# A fitted model's guesses for materials that may not exist (not calculations)

Q: What does ML-HSE06+SOC give for an In0.75Ga0.25As0.5Sb0.5/In0.5Al0.5As0.5Sb0.5 heterostructure on a (001) InAs substrate (remark: this method failed a lab check)?
A: The valence band step from In0.5Al0.5As0.5Sb0.5 to In0.75Ga0.25As0.5Sb0.5 is 0.31 eV.

Task: estimate the ML-HSE06+SOC result for a CdS1−xSex (x = 0.8125)/InAs1−xSbx (x = 0.25) heterostructure on a (001) InP substrate (remark: this method failed a lab check).
Answer: valence band step from InAs0.75Sb0.25 to CdS0.1875Se0.8125 -1.27 eV

Task: estimate the ML-HSE06+SOC result for an Al0.75Ga0.25As0.375Sb0.625/Zn0.5625Mg0.4375S0.8125Se0.1875 heterostructure on a (001) InP substrate (remark: this method failed a lab check).
Answer: valence band step from Zn0.5625Mg0.4375S0.8125Se0.1875 to Al0.75Ga0.25As0.375Sb0.625 1.81 eV

Q: What does ML-HSE06+SOC give for In0.125Ga0.875N/Al0.875Ga0.125N on GaN(10−10) (remark: this method failed a lab check)?
A: The valence band step from Al0.875Ga0.125N to In0.125Ga0.875N is 0.65 eV.